According to ML-r2SCAN, the (010) surface of RbHoP$_4$O$_{12}$ (#14) (from the bulk band edges) (remark: 4f levels left out) has an E$_{vac}$ − E$_{VBM}$ of 8.40 eV.

According to ML-r2SCAN, the (100) surface of RbCu$_2$VSeS$_3$ (#40) has an E$_{vac}$ − E$_{VBM}$ of 3.93 eV.